{"formula": "Ir (001) on B-terminated AlB2 (10−14) (aluminium diboride structure)", "xc": "ML-r2SCAN+rVV10", "remark": "this method failed a lab check", "work of interfacial separation per unit area [J/m²]": 4.82}
{"formula": "I-42m Cu2ZnGeSe4(001) on I-42d CuGaS2(101)", "xc": "ML-r2SCAN+rVV10", "remark": "this method failed a lab check", "interface separation energy [J/m²]": 0.57}
{"formula": "Fr2AgPS4", "sg": "P-1", "xc": "ML-r2SCAN+rVV10", "B_0 [GPa]": 20.1}
{"formula": "glassy PbBaLaZrOx (Pb:Ba:La:Zr = 39:26:25:10)", "xc": "ML-r2SCAN+rVV10", "remark": "a learned potential made the glass", "density [g/cc]": 6.61}
{"formula": "nickel orthosilicate (Ni2SiO4)", "sg": "C2/m", "xc": "ML-r2SCAN, quasi-harmonic to first order", "α_V/3 at room temperature (r2SCAN) [×10⁻⁶ K⁻¹]": 7.7}
{"formula": "Lu2SeS2", "sg": "Fddd", "case": "T/K = 300", "xc": "ML-r2SCAN+rVV10", "k_L (no isotope scattering) [W/mK]": 5.0}
{"formula": "La-Pd-In compound LaPd4In2", "sg": "I4/mmm", "xc": "ML-r²SCAN", "unscreened plasma frequency [eV]": 4.58}
{"formula": "amorphous Al49Zr38Co13 oxynitride with 40% N", "xc": "ML-r2SCAN+rVV10", "remark": "a learned potential made the glass", "density [g/cc]": 4.50}